Estimates, from a fitted model

For each compound: ML-estimated ΔH_f [eV per atom]; ML-estimated highest phonon frequency [THz]
Gd0.7Sm0.3CoS2.968 | -1.42, 11.1
samarium calcium oxide (Sm2Ca2O7) | -3.05, 21.1
NP | -0.02, 28.8
orthorhombic tin molybdenum oxide (SnMoO4) (Pnma) | -1.94, 23.4
W0.4Re0.6 intermetallic | 0.00, 5.95
tin telluride (SnTe2) | -0.21, 5.20
Fe3O8Re | -1.67, 25.1
neodymium silver fluoride (NdAgF4) | -3.25, 12.4